Predictions of a model fitted to DFT for known or invented materials (not first-principles results)

ML-r²SCAN+rVV10 run on Pbcn W2C(101) on Pn-3m Cu2O(110) (remark: this method failed a lab check) finished: ideal work of separation = 3.59 J m⁻²
ML-r²SCAN+rVV10 run on Pmmn TaNi3(010) on P42/mnm TiO2(100) (remark: this method failed a lab check) finished: ideal work of separation = 2.02 J m⁻²
ML-r²SCAN+rVV10 run on TiNiSn (110) covered by FeGa3 (111) (remark: this method failed a lab check) finished: ideal work of separation = 3.06 J m⁻²
ML-r²SCAN+rVV10 run on rhombohedral MoS2 (0001) covered by Ba3In2O6 (001) (remark: this method failed a lab check) finished: ideal work of separation = 0.43 J m⁻²